Learned estimates of DFT results for known or invented materials

ML-r²SCAN gives Ca$_5$Ge$_3$ on top of AlGaN$_2$(10-10) a specific interface energy γ$_i$ of 0.86 J/m^2.
ML-HSE06 + spin-orbit coupling predicts that GaAs0.5Sb0.5/Zn0.8125Mg0.1875S0.6875Te0.3125 on In0.125Al0.875As(001) (remark: this method failed a lab check) has a conduction-band edge of Zn$_{0.8125}$Mg$_{0.1875}$S$_{0.6875}$Te$_{0.3125}$ above that of GaAs$_{0.5}$Sb$_{0.5}$ of 0.09 eV.
ML-r²SCAN predicts that Na$_2$Sn$_4$O$_9$ (P-3c1) has a CBM effective mass of 0.29 m₀.
ML-r²SCAN gives a neutral v$_{\mathrm{W}}$ center in V$_4$W$_2$Ga$_3$C$_3$ (C2/c) (W-rich regime) a formation energy E$_f$ of 1.74 eV.
ML-r²SCAN predicts that InHfPSe6 (P1) has an electronic part of the relative permittivity (ε$_{el}$) of 7.14.
ML-r²SCAN+rVV10 with HSE06 band edges predicts that the interface between Fe(110) and MgCO$_3$(10−14) has an electron barrier height of 2.51 eV.
ML-r²SCAN+rVV10 with HSE06 band edges gives Fm-3m PbF2(111) on R-3 BaSnF6(01-12) a valence-band edge of PbF$_2$ above that of BaSnF$_6$ of 3.23 eV.
ML-r²SCAN+rVV10 with HSE06 band edges predicts that Ta(110) on LaOBr(001) (matlockite structure) has an electron barrier height of 1.22 eV.
ML-r²SCAN+rVV10 predicts that Ra$_3$Na$_2$PaTe$_5$Se (P222) has a CBM effective mass of 6.4 m₀.
ML-r²SCAN predicts that Rb$_2$LiVS$_4$ (Fddd) has a high-frequency dielectric constant ε$_∞$ (r2SCAN) of 3.72.
ML-r²SCAN gives Rh$_5$Al$_3$ (R3) an estimated energy band gap of 0.00 eV.
ML-r²SCAN gives TiMn$_2$Ga$_4$ (I4/mmm) an enthalpy of formation of -0.28 eV/atom.